Estimates for ideal, clean interfaces

According to surrogate r²SCAN+rVV10, cubic TbHg (100) on a hexagonal Zn (0001) substrate has an ideal work of separation of 2.06 J/m^2.
According to surrogate r²SCAN+rVV10, orthorhombic Gd3NbO7 (100) on a hexagonal LiO (11-20) substrate has an ideal work of separation of 1.62 J/m^2.
At the surrogate r²SCAN+rVV10 level, cubic AlP (110) on an orthorhombic CsO (011) substrate shows an ideal work of separation of 0.32 J/m^2.
At the surrogate r²SCAN+rVV10 level, cubic ScSb (100) on an orthorhombic Ni3B (010) substrate shows an ideal work of separation of 2.83 J/m^2.
According to surrogate r²SCAN+rVV10, cubic La (100) on a cubic YMg (110) substrate has an ideal work of separation of 1.67 J/m^2.
According to surrogate r²SCAN+rVV10, monoclinic Ta2O5 (110) on a cubic AlP (110) substrate has an ideal work of separation of 0.87 J/m^2.
According to surrogate r²SCAN+rVV10, orthorhombic CrB (111) on a rhombohedral KLaTe2 (0001) substrate (remark: this method failed a lab check: work of separation) has an ideal work of separation of 0.45 J/m^2.
At the surrogate r²SCAN+rVV10 level, Fm-3m Au(110) on I4/mcm CuAl2(101) shows an ideal work of separation of 2.78 J/m^2.
At the surrogate r²SCAN+rVV10 level, orthorhombic YSi (001) on a cubic Si (100) substrate (remark: this method failed a lab check: work of separation) shows an ideal work of separation of 1.96 J/m^2.
At the surrogate r²SCAN+rVV10 level, orthorhombic Rb2S3 (010) on a tetragonal SrWO4 (001) substrate shows an ideal work of separation of 0.48 J/m^2.
At the surrogate r²SCAN+rVV10 level, hexagonal Os (10-10) on an orthorhombic In4Se3 (010) substrate (remark: this method failed a lab check: work of separation) shows an ideal work of separation of 1.62 J/m^2.
At the surrogate r²SCAN+rVV10 level, cubic ScRh3 (110) on a cubic Pr2O3 (110) substrate (remark: this method failed a lab check: work of separation) shows an ideal work of separation of 2.2 J/m^2.
According to surrogate r²SCAN+rVV10, cubic Mo3Ga (110) on a cubic Pd (100) substrate has an ideal work of separation of 4.78 J/m^2.
At the surrogate r²SCAN+rVV10 level, tetragonal Ta3B2 (100) on a cubic LuMg (110) substrate shows an ideal work of separation of 3.5 J/m^2.
According to surrogate r²SCAN+rVV10, Fm-3m TiN(100) on P6/mmm SrAg5(0001) has an ideal work of separation of 1.25 J/m^2.
At the surrogate r²SCAN+rVV10 level, cubic Pd16S7 (110) on a trigonal Ag2F (01-11) substrate shows an ideal work of separation of 1.8 J/m^2.
According to surrogate r²SCAN+rVV10, Rh (111) bonded to Mo2C (110) (remark: this method has passed no lab check, and failed one on pairs that react) has an ideal work of separation of 4.66 J/m^2.
According to surrogate r²SCAN+rVV10, hexagonal Tb (10-10) on a cubic Nb3Au (100) substrate has an ideal work of separation of 3.28 J/m^2.
According to surrogate r²SCAN+rVV10, Au (001) bonded to Ca-terminated CaTiO3 (010) (remark: this method failed a lab check: a work of adhesion's change between two substrates) has an ideal work of separation of 0.94 J/m^2.
According to surrogate r²SCAN+rVV10, orthorhombic AuSn4 (010) on a cubic V3Ge (100) substrate has an ideal work of separation of 2.48 J/m^2.
At the surrogate r²SCAN+rVV10 level, Pm-3m MgAu(110) on Cmce BaB2Se6(001) (remark: this method failed a lab check: work of separation) shows an ideal work of separation of 0.54 J/m^2.
According to surrogate r²SCAN+rVV10, cubic Nb3Au (100) on a rhombohedral HgIn (11-20) substrate has an ideal work of separation of 2.61 J/m^2.
According to surrogate r²SCAN+rVV10, tetragonal NbIr (100) on a monoclinic Ni3Sn4 (001) substrate has an ideal work of separation of 3.82 J/m^2.
At the surrogate r²SCAN+rVV10 level, orthorhombic BaZnF4 (010) on a cubic K2SnCl6 (110) substrate shows an ideal work of separation of 0.2 J/m^2.